{"compound": "Ti4Cu3Ga2", "space_group": "C2/m, No. 12", "method": "ML-DFT-r2SCAN", "ΔEf [eV/atom]": -0.3}